- non-crystalline aluminum oxynitride (AlO0.321N0.786): ML-r2SCAN+rVV10 (remark: a learned potential made the glass) formation energy E_f -1.8 eV/atom
- Zr2O3(CO3) (space group P2_1/c): ML-r2SCAN+rVV10 B0 132 GPa
- tetragonal ThOSe (001)/cubic GaP (100) heterojunction: ML-r2SCAN+rVV10 with HSE06 band edges Ev(ThOSe) - Ev(GaP) -1.0 eV
- MgGeN2 (space group R-3m), (01-18) surface, from the bulk band edges: ML-HSE06 VBM depth below vacuum 5.4 eV
- Ir2AsO5 (space group P2_1/c): ML-r2SCAN+rVV10 ΔEf -0.9 eV/atom
- Sn6CoSe5 (space group R-3m): ML-r2SCAN modulus of rigidity (G) 27 GPa
- non-crystalline Al0.55Mg0.24La0.16Ge0.05Ox: ML-r2SCAN (remark: a learned potential made the glass) predicted band gap including tail states 4.0 eV
- non-crystalline Si0.74B0.16P0.1Ox: ML-r2SCAN with HSE06's shift (remark: a learned potential made the glass; this method failed a lab check) predicted Tauc-plot optical bandgap 8.1 eV
- SrZrO3/KNbO3 heterojunction, coherently strained to (001)-oriented Sr0.5Pb0.5SnO3: an ML model of a dielectric-dependent hybrid+SOC (remark: this method failed a lab check) Ec(KNbO3) - Ec(SrZrO3) -2.5 eV
- ClF5 (space group Cmc2_1), (110) surface: ML-r2SCAN surface energy per unit area 0.0 J m⁻²
- non-crystalline In0.45Zn0.2Ga0.19Hf0.16Ox: ML-r2SCAN+rVV10 (remark: a learned potential made the glass) volumetric mass density 6.9 g/cm^3
- a-Ga0.48Mo0.44Co0.08: ML-r2SCAN (remark: a learned potential made the glass) volumetric mass density 8.7 g/cm^3
- cubic YP (100)/cubic LaAlO3 (110) interface: ML-r2SCAN+rVV10 (remark: this method failed a lab check) work of separation W_sep 1.0 J m⁻²
- Cu4Se3S (space group Cm): ML-r2SCAN+rVV10 B0 80 GPa
- Cs2TeS2 (space group Cmc2_1): ML-r2SCAN r2SCAN-calculated ε_inf 4.9
- amorphous Hf80Mg20 oxynitride with 49% N: ML-r2SCAN with HSE06's shift (remark: a learned potential made the glass; this method failed a lab check) predicted Tauc-plot optical bandgap 3.3 eV
- cubic MgAl2O4 (110)/tetragonal WSi2 (001) interface, lattice match 3: ML-r2SCAN+rVV10 (remark: this method failed a lab check) work of separation W_sep 1.8 J m⁻²
- LaHf2Sr (space group P4/mmm): ML-r2SCAN B0 37 GPa
- trigonal PtSe2 (0001)/orthorhombic PdF4 (100) interface: ML-r2SCAN+rVV10 (remark: this method failed a lab check) work of separation W_sep 0.8 J m⁻²
- amorphous Si54Ta25Au21 oxynitride with 32% N: ML-r2SCAN (remark: a learned potential made the glass) energy of formation -2.1 eV/atom
- Os(0001) on LaOBr(001) (matlockite structure): ML-r2SCAN+rVV10 with HSE06 band edges n-SBH 1.7 eV
- Cs4RaSr2VS7 (space group P-6): ML-r2SCAN direction-averaged phonon thermal conductivity of the isotopically pure crystal at 300 K from the Boltzmann transport equation with r2SCAN 0.8 W/(m·K)
- In2Se (space group P4/nmm): ML-HSE06 predicted Eg 0.0 eV
- non-crystalline Se0.53As0.4Ge0.07: ML-r2SCAN+D3 (remark: a learned potential made the glass) predicted E_gap (excl. tail states) 1.7 eV